{"compound": "BaMoC2", "space_group": "P6_3/mmc", "method": "ML-r2SCAN", "heat of formation [eV per atom]": 0.11}
{"compound": "La2Zn2SbAsO2", "space_group": "P4mm", "method": "ML-r2SCAN", "heat of formation [eV per atom]": -2.00}